Estimated by a model fitted to DFT

A Li(i)-Mo(Hf) pair in HfO2 (space group Pca21) was studied in ML-HSE06 hybrid DFT, where its binding energy E_b (isolated defects minus complex) for (Mo(Hf)-Li(i))′′′′′ from Mo(Hf)′′′′ + Li(i)′ equals 1.14 eV.
A Ti(C)-Ru(Si) pair in 4H-SiC was studied in ML-predicted HSE06 hybrid DFT (remark: shallow levels aren't counted), where its trap level E_t − E_v (2+/+) equals 0.94 eV.